Approximate values from a learned model for real and hypothetical materials (not simulated directly):

## melt-quenched amorphous tin indium gallium oxide (In/(Sn+In+Ga) = 0.17, Ga/(Sn+In+Ga) = 0.07)
ML-r2SCAN+rVV10 results
remark: a learned potential made the glass
avg. CN of cations: 5.80